Rough figures, taken from calculations and perturbed at random

formula; symmetry; system; theory; remark; result
ZrO2; P21/c; Li migration by the interstitial mechanism, monoclinic, charge +1; approximate r2SCAN meta-GGA; -; migration barrier (within the (1 0 0) plane) 0.82 eV
α-aluminum oxide; -; O-Ga pair (O_i–Ga_Al); approximate HSE06 hybrid DFT; -; binding energy (positive if they attract) (between neutral defects) 0.44 eV
wurtzite aluminum nitride; -; Zr-Hf pair (Zr_Al–Hf_Al); approximate HSE06 hybrid DFT; -; binding energy (positive if they attract) (between neutral defects) 1.3 eV
monoclinic HfO2; P21/c; Nb on Hf's site next to interstitial H; approximate HSE06 hybrid DFT; -; binding energy (positive if they attract) (Nb_Hf(-1) + H_i(-1) → Nb_Hf–H_i(-2)) 0.5 eV
wurtzite gallium nitride; P6_3mc; F-Al pair (F_i–Al_Ga); approximate HSE06 hybrid DFT; "Al_Ga–F_i can rearrange into a lower defect; F_i can rearrange into a lower defect"; binding energy (positive if they attract) (between neutral defects) 0.36 eV
3C-silicon carbide; F-43m; interstitial Ag (Ag_i) diffusion, q=+1; approximate r2SCAN meta-GGA; -; migration barrier (in all three dimensions) 0.51 eV
ordered Hf0.5Zr0.5O2; Pc; O-H pair (O_i–H_i), modeled as an ordered alloy; approximate HSE06 hybrid DFT; -; transition level above valence band (+1/-1) 1.96 eV
diamond cubic silicon; -; Pt-As pair (Pt_Si–As_Si); approximate HSE06 hybrid DFT; -; transition level above valence band (0/-1) 1.2 eV